rhombohedral K2GeSeO6 (R3) by ML-r2SCAN → distance to the next conduction band 2.9 eV
rhombohedral Li3Fe3SnO8 (R-3m) by ML-r2SCAN → distance to the next conduction band 0.2 eV
orthorhombic Ag2HgSiS4 (Pmn21) by ML-r2SCAN+rVV10 → distance to the next conduction band 1.0 eV
Rb2CsInBr6 (Fm-3m) by ML-r2SCAN+rVV10 → distance to the next conduction band 2.8 eV
trigonal Ba3CaTc2N6 (P-3m1) by ML-r2SCAN → distance to the next conduction band 0.1 eV
monoclinic AuRhCl4 (C2/c) by ML-r2SCAN+rVV10 → distance to the next conduction band 0.0 eV
monoclinic C6Na2O2F4 (P21/c) by ML-r2SCAN+rVV10 → distance to the next conduction band 0.0 eV
C6H8CuBrN2 (P21/c) by ML-r2SCAN+rVV10 → distance to the next conduction band 0.0 eV
LiY3S5 (C2/m) by ML-r2SCAN → distance to the next conduction band 0.6 eV
orthorhombic AgRuAuO4 (Imma) by ML-r2SCAN → distance to the next conduction band 0.1 eV
triclinic ZnTaPS5 (P-1) by ML-r2SCAN+rVV10 → distance to the next conduction band 0.4 eV
orthorhombic RbSb (P212121) by ML-r2SCAN+rVV10 → distance to the next conduction band 0.1 eV
monoclinic KH2VO4 (P21/c) by ML-r2SCAN → distance to the next conduction band 0.0 eV
rhombohedral Ac2SiAt2 (R-3m) by ML-r2SCAN+rVV10 → distance to the next conduction band 1.9 eV
cubic Na3CaOF3 (Pm-3m) by ML-r2SCAN → distance to the next conduction band 2.6 eV
orthorhombic BeSnAsP (I212121) by ML-r2SCAN → distance to the next conduction band 0.1 eV
rhombohedral RbUI6 (R-3) by ML-r2SCAN+rVV10 → distance to the next conduction band 0.1 eV
rhombohedral Y2Lu3B5S6O9 (R-3c) by ML-r2SCAN → distance to the next conduction band 0.0 eV
orthorhombic BaZn2(AlO3)2 (Fddd) by ML-r2SCAN → distance to the next conduction band 1.8 eV
monoclinic LaAgTeSe (P21/c) by ML-r2SCAN+rVV10 → distance to the next conduction band 0.3 eV
Ba2AcAlSe5 (Cmc21) by ML-r2SCAN+rVV10 → distance to the next conduction band 0.3 eV
Ga31O45(BO3) (P1) by ML-r2SCAN → distance to the next conduction band 2.3 eV
monoclinic H30C30N6O7 (Cm) by ML-r2SCAN+rVV10 → distance to the next conduction band 0.1 eV
triclinic RbSr3SbS3O3 (P1) by ML-r2SCAN → distance to the next conduction band 1.2 eV